Rough figures, taken from calculations and perturbed at random

approximate HSE06 predicts that P on Si's site next to a vacancy of C in 3C-SiC (F-43m) has a (+/0) charge transition level below the CBM of 0.09 eV.
approximate HSE06 predicts that interstitial S (S_i) diffusion in polar orthorhombic hafnium oxide (q=-2) has a barrier to migration in the [0 0 1] direction of 0.9 eV.